Calculated results with some random noise added

- rhombohedral LaAlO3, V_Al-V_O complex: approximate HSE06 E_B (neutral) 6.65 eV
- hexagonal La2O3, Al occupying one La site with a single Y atom replacing La as its nearest neighbour: approximate HSE06 neutral-state association energy 0.01 eV